crystal  space group  method  color coordinate L*
La2PdPt  P21/m  ML-r2SCAN  73.3
BaIr2B2  No. 70  ML-r2SCAN  71.7